Properties predicted by machine learning:

Q: What does ML-HSE06 + spin-orbit coupling give for the junction between InAs1−xPx (x = 0.6875) and Hg0.6875Zn0.3125S0.75Se0.25 (substrate: InP(001)) (remark: this method failed a lab check)?
A: The valence band offset ΔEv (positive if lower in Hg0.6875Zn0.3125S0.75Se0.25) is 0.35 eV.

Task: estimate the ML-HSE06 + spin-orbit coupling result for the junction between ZnxCd1−xSe (x = 0.1875) and In0.25Al0.75As0.5Sb0.5 (substrate: InP(001)) (remark: this method failed a lab check).
Answer: valence band offset ΔEv (positive if lower in In0.25Al0.75As0.5Sb0.5) -1.03 eV

Q: What does ML-HSE06 + spin-orbit coupling give for the junction between gallium antimonide and Hg0.375Mg0.625S0.4375Te0.5625 (substrate: Cd0.3125Mg0.6875S0.1875Te0.8125(001)) (remark: this method failed a lab check)?
A: The valence band offset ΔEv (positive if lower in Hg0.375Mg0.625S0.4375Te0.5625) is 1.16 eV.

Q: What does ML-HSE06 + spin-orbit coupling give for the junction between InxAl1−xP (x = 0.25) and InxGa1−xP (x = 0.6875) (substrate: Ge(110)) (remark: this method failed a lab check)?
A: The valence band offset ΔEv (positive if lower in In0.6875Ga0.3125P) is -0.46 eV.

Q: What does ML-HSE06 + spin-orbit coupling give for the junction between HgxCd1−xSe (x = 0.625) and HgxZn1−xSe (x = 0.3125) (substrate: Zn0.1875Cd0.8125Se(001)) (remark: this method failed a lab check)?
A: The valence band offset ΔEv (positive if lower in Hg0.3125Zn0.6875Se) is 0.12 eV.

Task: estimate the ML-HSE06 + spin-orbit coupling result for the junction between AlAs1−xSbx (x = 0.875) and InxAl1−xAs (x = 0.0625) (substrate: GaAs(001)) (remark: this method failed a lab check).
Answer: valence band offset ΔEv (positive if lower in In0.0625Al0.9375As) 1.14 eV

Q: What does ML-HSE06 + spin-orbit coupling give for the junction between AlxGa1−xP (x = 0.5625) and Al0.125Ga0.875As0.25P0.75 (substrate: GaAs(001)) (remark: this method failed a lab check)?
A: The valence band offset ΔEv (positive if lower in Al0.125Ga0.875As0.25P0.75) is -0.36 eV.

Task: estimate the ML-HSE06 + spin-orbit coupling result for the junction between InxGa1−xP (x = 0.1875) and In0.125Al0.875As0.3125P0.6875 (substrate: GaAs(001)) (remark: this method failed a lab check).
Answer: valence band offset ΔEv (positive if lower in In0.125Al0.875As0.3125P0.6875) 0.37 eV

Q: What does ML-HSE06 + spin-orbit coupling give for In0.25Al0.75P/In0.125Ga0.875P on Si0.96Ge0.04(110) (remark: this method failed a lab check)?
A: The valence band offset ΔEv (positive if lower in In0.125Ga0.875P) is -0.34 eV.

Q: What does ML-HSE06 + spin-orbit coupling give for the junction between In0.75Al0.25As0.625P0.375 and aluminum arsenide (substrate: InP(001)) (remark: this method failed a lab check)?
A: The valence band offset ΔEv (positive if lower in AlAs) is 0.12 eV.

Q: What does ML-HSE06 + spin-orbit coupling give for the junction between Al0.4375Ga0.5625P0.6875Sb0.3125 and AlxGa1−xP (x = 0.375) (substrate: Al0.5Ga0.5P(001)) (remark: this method failed a lab check)?
A: The valence band offset ΔEv (positive if lower in Al0.375Ga0.625P) is 0.99 eV.

Task: estimate the ML-HSE06 + spin-orbit coupling result for the junction between AlAs1−xPx (x = 0.625) and Zn0.25Cd0.1875Mg0.5625Se (substrate: GaAs(001)) (remark: this method failed a lab check).
Answer: valence band offset ΔEv (positive if lower in Zn0.25Cd0.1875Mg0.5625Se) 0.66 eV

Q: What does ML-HSE06 + spin-orbit coupling give for the junction between gallium arsenide and InxGa1−xAs (x = 0.5) (substrate: In0.55Ga0.45As(001)) (remark: this method failed a lab check)?
A: The valence band offset ΔEv (positive if lower in In0.5Ga0.5As) is 0.17 eV.

Task: estimate the ML-HSE06 + spin-orbit coupling result for In0.25Ga0.75As0.3125Sb0.6875/Al0.0625Ga0.9375As0.1875Sb0.8125 on In0.375Al0.625As(001) (remark: this method failed a lab check).
Answer: valence band offset ΔEv (positive if lower in Al0.0625Ga0.9375As0.1875Sb0.8125) 0.01 eV

Task: estimate the ML-HSE06 + spin-orbit coupling result for the junction between CdS1−xSex (x = 0.125) and InxGa1−xAs (x = 0.75) (substrate: In0.875Al0.125P(001)) (remark: this method failed a lab check).
Answer: valence band offset ΔEv (positive if lower in In0.75Ga0.25As) -1.34 eV

Q: What does ML-HSE06 + spin-orbit coupling give for the junction between Al0.5Ga0.5As0.625Sb0.375 and Cd0.75Mg0.25S0.5Se0.5 (substrate: In0.8125Al0.1875As(001)) (remark: this method failed a lab check)?
A: The valence band offset ΔEv (positive if lower in Cd0.75Mg0.25S0.5Se0.5) is 1.48 eV.